Estimates from a network trained on simulations for possibly hypothetical materials

[ML-DFT-r2SCAN] BaBe2(PO4)2 in P-3m1 (remark: without LO-TO splitting): maximum zone-center phonon frequency (no LO-TO splitting) = 1205 cm-1
[ML-DFT-r2SCAN] CsAcZnO3 in C2/m (remark: without LO-TO splitting): maximum zone-center phonon frequency (no LO-TO splitting) = 599 cm-1
[ML-DFT-r2SCAN] SrGeTe2 in R-3m (remark: without LO-TO splitting): maximum zone-center phonon frequency (no LO-TO splitting) = 155 cm-1
[ML-DFT-r2SCAN] Bi2CoO4 in Fddd (remark: without LO-TO splitting): maximum zone-center phonon frequency (no LO-TO splitting) = 585 cm-1
[ML-r2SCAN+rVV10] ordered Tm2Se1.5S1.5 in P1 (remark: without LO-TO splitting): maximum zone-center phonon frequency (no LO-TO splitting) = 309 cm-1
[ML-DFT-r2SCAN] BiInO4 in P2/c (remark: without LO-TO splitting): maximum zone-center phonon frequency (no LO-TO splitting) = 662 cm-1
[ML-DFT-r2SCAN] TaSN in P21/c (remark: without LO-TO splitting): maximum zone-center phonon frequency (no LO-TO splitting) = 713 cm-1
[ML-r2SCAN+U] Cs3Cu3Si2O8 in P4/n (remark: without LO-TO splitting): maximum zone-center phonon frequency (no LO-TO splitting) = 1016 cm-1
[ML-DFT-r2SCAN] SrCr4S7 in P21/c (remark: without LO-TO splitting): maximum zone-center phonon frequency (no LO-TO splitting) = 400 cm-1
[ML-r2SCAN+U] Li3V(PO4)2 in P-1 (remark: without LO-TO splitting): maximum zone-center phonon frequency (no LO-TO splitting) = 1146 cm-1
[ML-DFT-r2SCAN] TlAuPSe2S in C2/m (remark: without LO-TO splitting): maximum zone-center phonon frequency (no LO-TO splitting) = 574 cm-1
[ML-DFT-r2SCAN] Nb3Sb2Te5 in P42/mnm (remark: without LO-TO splitting): maximum zone-center phonon frequency (no LO-TO splitting) = 244 cm-1
[ML-DFT-r2SCAN] SrMgUO5 in C2/c (remark: without LO-TO splitting): maximum zone-center phonon frequency (no LO-TO splitting) = 787 cm-1
[ML-r2SCAN+rVV10] ZrSnS3 in Pnma (remark: without LO-TO splitting): maximum zone-center phonon frequency (no LO-TO splitting) = 345 cm-1
[ML-r2SCAN+rVV10] Ra2SiSe2S2 in P2/c (remark: without LO-TO splitting): maximum zone-center phonon frequency (no LO-TO splitting) = 527 cm-1
[ML-r2SCAN+rVV10] Cs2SiAs2 in Ibam (remark: without LO-TO splitting): maximum zone-center phonon frequency (no LO-TO splitting) = 413 cm-1
[ML-r2SCANh] MgZn2NiMo2N2F16 in P4 (remark: without LO-TO splitting): maximum zone-center phonon frequency (no LO-TO splitting) = 1237 cm-1
[ML-DFT-r2SCAN] CaCuSF in P4/nmm (remark: without LO-TO splitting): maximum zone-center phonon frequency (no LO-TO splitting) = 367 cm-1
[ML-PBE0] Cs2LiNbO4 in Pm-3n (remark: without LO-TO splitting): maximum zone-center phonon frequency (no LO-TO splitting) = 851 cm-1
[ML-DFT-r2SCAN] KNbIn2Ge3O11 in C2 (remark: without LO-TO splitting): maximum zone-center phonon frequency (no LO-TO splitting) = 860 cm-1
[ML-DFT-r2SCAN] Rb2Na3Gd2Y4TaO14 in P-1 (remark: without LO-TO splitting): maximum zone-center phonon frequency (no LO-TO splitting) = 670 cm-1
[ML-PBE0] BiBO3 in R3m (remark: without LO-TO splitting): maximum zone-center phonon frequency (no LO-TO splitting) = 1229 cm-1
[ML-DFT-r2SCAN] CaAsO3Br in P21/c (remark: without LO-TO splitting): maximum zone-center phonon frequency (no LO-TO splitting) = 916 cm-1
[ML-DFT-r2SCAN] Cu5O2(PO4)2 in P4/mnc (remark: without LO-TO splitting): maximum zone-center phonon frequency (no LO-TO splitting) = 1112 cm-1